Learned estimates of DFT results for possibly hypothetical materials

We ran ML-r²SCAN+rVV10 shifted to the HSE06 gap on S2Se (#58) and found that its direct absorption onset at α = 1 μm⁻¹ is 2.3 eV.
When C10H20N4Se3 (#2) is calculated with ML-r²SCAN+rVV10 shifted to the HSE06 gap, the direct absorption onset at α = 1 μm⁻¹ is 3.2 eV.
When C12H20N4O12As4 (P-1) is calculated with ML-r²SCAN+rVV10 shifted to the HSE06 gap, the direct absorption onset at α = 1 μm⁻¹ is 5.1 eV.
When Na2RbAsCl6 (#146) is calculated with ML-r²SCAN+rVV10 shifted to the HSE06 gap, the direct absorption onset at α = 1 μm⁻¹ is 4.8 eV.
When Rb2TiV2O8 (#147) is calculated with ML-r²SCAN shifted to the HSE06 gap, the direct absorption onset at α = 1 μm⁻¹ is 4.6 eV.
We ran ML-r²SCAN+U shifted to the HSE06 gap on Ga8PbO12 (P21) and found that its direct absorption onset at α = 1 μm⁻¹ is 4.1 eV.
When YNbV3FePb2O15 (P-1) is calculated with ML-r²SCAN+U shifted to the HSE06 gap, the direct absorption onset at α = 1 μm⁻¹ is 3.4 eV.
When TiSrBaF6 (#60) is calculated with ML-r²SCAN+U shifted to the HSE06 gap, the direct absorption onset at α = 1 μm⁻¹ is 3.5 eV.